Surrogate-model predictions for materials that may not exist (not calculations).

Calculations on TaNd3O7 (C222_1) with ML-r2SCAN (remark: 4f levels left out) yield an electronic band gap at the r2SCAN level without SOC of 4.09 eV.

With ML-r2SCAN, we obtain for Fe4Ta3SbO16 (P-3m1) an electronic band gap at the r2SCAN level without SOC of 1.86 eV.

With ML-r2SCAN, we obtain for Sr4Sn12Ge4Te17 (P42/ncm) an electronic band gap at the r2SCAN level without SOC of 0.22 eV.

With ML-r2SCAN, we obtain for RuK3O3 (P4_2/mnm) an electronic band gap at the r2SCAN level without SOC of 1.06 eV.

Calculations on Tl2SeO2Br4 (C2/m) with ML-r2SCAN yield an electronic band gap at the r2SCAN level without SOC of 2.00 eV.

Calculations on NaPuMoO4(SO4) (I-4) with ML-r2SCAN yield an electronic band gap at the r2SCAN level without SOC of 0.82 eV.

With ML-r2SCAN, we obtain for cadmium chloride (CdCl2) (P6_3mc) an electronic band gap at the r2SCAN level without SOC of 4.26 eV.

Calculations on B12H9BrO (Cc) with ML-r2SCAN yield an electronic band gap at the r2SCAN level without SOC of 4.04 eV.

With ML-r2SCAN, we obtain for SnZnCu2Te2Se2 (C2) an electronic band gap at the r2SCAN level without SOC of 0.11 eV.

With ML-r2SCAN, we obtain for K2Rb3FrF6 (C2/m) an electronic band gap at the r2SCAN level without SOC of 6.00 eV.

With ML-r2SCAN, we obtain for Mg3TlCl7 (Pnma) an electronic band gap at the r2SCAN level without SOC of 4.88 eV.

With ML-r2SCAN, we obtain for Sn3Ba4GeP8 (I-42m) an electronic band gap at the r2SCAN level without SOC of 1.08 eV.

Calculations on C16H16CoN2O4 (P-1) with ML-r2SCAN yield an electronic band gap at the r2SCAN level without SOC of 1.60 eV.

With ML-r2SCAN, we obtain for Ag6MnCa2Ge3F24 (P-1) an electronic band gap at the r2SCAN level without SOC of 1.82 eV.

With ML-r2SCAN, we obtain for Zn2MgK3NF12 (C2/m) an electronic band gap at the r2SCAN level without SOC of 1.90 eV.

With ML-r2SCAN, we obtain for AlNa5F8 (I-4) an electronic band gap at the r2SCAN level without SOC of 7.08 eV.

Calculations on CoP2H20C10SeS3 (P-1) with ML-r2SCAN yield an electronic band gap at the r2SCAN level without SOC of 1.35 eV.

With ML-r2SCAN, we obtain for C12H6Br4O4S (C2/c) an electronic band gap at the r2SCAN level without SOC of 3.18 eV.

Calculations on NpBr4F (I4/m) with ML-r2SCAN yield an electronic band gap at the r2SCAN level without SOC of 0.86 eV.

With ML-r2SCAN, we obtain for W2HfBaO6 (Amm2) an electronic band gap at the r2SCAN level without SOC of 1.20 eV.

Calculations on Bi2AgF12 (P-1) with ML-r2SCAN yield an electronic band gap at the r2SCAN level without SOC of 1.24 eV.

Calculations on Sr3SbGaO3 (P6_3/mmc) with ML-r2SCAN yield an electronic band gap at the r2SCAN level without SOC of 1.95 eV.

Calculations on CoGa3Er3Fr4O12 (Fmm2) with ML-r2SCAN (remark: 4f levels left out) yield an electronic band gap at the r2SCAN level without SOC of 2.35 eV.

Calculations on MoHfLi2N4 (Pmn2_1) with ML-r2SCAN yield an electronic band gap at the r2SCAN level without SOC of 2.41 eV.